# Surrogate-model predictions for possibly hypothetical materials (not simulated directly)

ML-r²SCAN run on Pr2Co3Ni4 (space group Fmmm) (remark: 4f moments left out) finished: energy of the lowest non-ferromagnetic order relative to the ferromagnetic state = 13 meV per magnetic atom